At the ML-r²SCAN+rVV10 with HSE06 band edges level, interstitial Ag in AgGaS2 (space group I-42d) (in the growth that favours it most) (remark: further charges may be stable) shows a midgap formation energy of 1.29 eV.
According to ML-r²SCAN, Hf on Cd2SeTe(110) has an interface energy E_int of -0.09 J/m2.
At the ML-r²SCAN+rVV10 level, melt-quenched amorphous lanthanum-antimony-tellurium (42 at.% La, 20 at.% Sb and 38 at.% Te) (remark: a learned potential made the glass) shows a density of 6.08 g/cm³.
At the ML-r²SCAN with HSE06 band edges level, a MgGa2/SiGe(001) Schottky contact (remark: this method failed a lab check) shows a Schottky barrier Φn of 0.58 eV.